| crystal | method | remark | energy of formation [eV atom⁻¹] |
|---|---|---|---|
| a-Ge0.95La0.05O1.98 | ML-r2SCAN meta-GGA | a learned potential made the glass | -2.2 |
| amorphous Si27Ge3Ga51Se19 | ML-r2SCAN+D3 | a learned potential made the glass | -0.3 |
| a-Si0.62Al0.25Ti0.1La0.03O1.86 | ML-r2SCAN meta-GGA | a learned potential made the glass | -3.0 |
| amorphous silicon tantalum oxynitride (Ta/(Si+Ta) = 0.41, N/(N+O) = 0.12) | ML-r2SCAN meta-GGA | a learned potential made the glass | -2.6 |
| amorphous silicon aluminum strontium oxynitride (Al/(Si+Al+Sr) = 0.44, Sr/(Si+Al+Sr) = 0.06, N/(N+O) = 0.3) | ML-r2SCAN meta-GGA | a learned potential made the glass | -2.4 |
| a-S0.6Ge0.15Si0.13As0.12 | ML-r2SCAN+D3 | a learned potential made the glass | -0.4 |
| amorphous Si74Mg14Ti8Sc4 oxide | ML-r2SCAN meta-GGA | a learned potential made the glass | -3.0 |
| amorphous As41Se59 | ML-r2SCAN+D3 | a learned potential made the glass | 0.0 |
| amorphous Ge13Te74Se13 | ML-r2SCAN+D3 | a learned potential made the glass | 0.1 |
| amorphous silicon tantalum yttrium oxynitride (Ta/(Si+Ta+Y) = 0.11, Y/(Si+Ta+Y) = 0.09, N/(N+O) = 0.39) | ML-r2SCAN meta-GGA | a learned potential made the glass | -2.2 |
| a-Si0.6Mg0.35Sc0.05O1.63 | ML-r2SCAN meta-GGA | a learned potential made the glass | -3.0 |
| amorphous Sb72Y26Ti2 oxynitride with 12% N | ML-r2SCAN meta-GGA | a learned potential made the glass | -2.0 |
| a-Se0.67Sb0.24Si0.09 | ML-r2SCAN+D3 | a learned potential made the glass | -0.2 |
| a-S0.33Se0.32Ga0.24Si0.11 | ML-r2SCAN+D3 | a learned potential made the glass | -0.5 |
| a-Te0.39Ge0.38Se0.14Sb0.09 | ML-r2SCAN+D3 | a learned potential made the glass | 0.0 |
| amorphous Si51Sr31La18 oxide | ML-r2SCAN meta-GGA | a learned potential made the glass | -3.2 |
| a-Si0.85Ga0.15 | ML-r2SCAN+D3 | a learned potential made the glass | -0.5 |
| a-Te0.49Se0.31Si0.11As0.09 | ML-r2SCAN+D3 | a learned potential made the glass | 0.0 |
| amorphous Y76S24 oxide | ML-r2SCAN meta-GGA | a learned potential made the glass | -3.4 |
| amorphous Si80Mg14Sc6 oxide | ML-r2SCAN meta-GGA | a learned potential made the glass | -2.9 |
| amorphous Te36As13Se51 | ML-r2SCAN+D3 | a learned potential made the glass | 0.0 |
| a-Si0.72Y0.28O1.86 | ML-r2SCAN meta-GGA | a learned potential made the glass | -3.1 |
| amorphous Ta45Al31Y24 oxide | ML-r2SCAN meta-GGA | a learned potential made the glass | -3.2 |
| amorphous Si87Al13 oxynitride with 24% N | ML-r2SCAN meta-GGA | a learned potential made the glass | -2.4 |